These calculated values have been blurred a little, so none is exact

Crystal  Space group  System  Theory  Remark  Result
wurtzite GaN  -  C on N's site next to P on N's site  approximate HSE06  -  transition level above valence band (+3/+1) -0.29 eV
4H-SiC  -  nearest-neighbor pair of substitutional magnesium on the silicon sublattice and a Ga_Si substitution  approximate HSE06  -  thermodynamic -2/-3 level above the valence band 1.81 eV
cubic GaP  -  Mg at a site normally held by Ga immediately neighbouring substitutional O on the P site  approximate HSE06  -  binding energy (positive if they attract) (Fermi level at the conduction band's bottom) 0.33 eV
polar orthorhombic HfO2  -  F_O-Si_Hf pair  approximate HSE06  -  neutral-state association energy 0.84 eV
tetragonal SrTiO3  I4/mcm  F_O-Sc_Ti complex  approximate HSE06  sensitive to the host's soft mode; the perfect host can distort, which the reference lacks  pair binding energy (F_O(+1) + Sc_Ti(-1) → F_O–Sc_Ti(0)) -0.28 eV
bixbyite Y2O3  -  interstitial H atom next to Ca on the Y sublattice  approximate HSE06  -  charge-conserving binding energy for Ca_Y(0) + H_i(+1) → Ca_Y–H_i(+1) 0.7 eV
c-In2O3  -  one H atom in an interstitial position next to O at an interstitial site  approximate HSE06  -  binding energy (positive if they attract) (H_i(+1) + O_i(+1) → H_i–O_i(+2)) -0.41 eV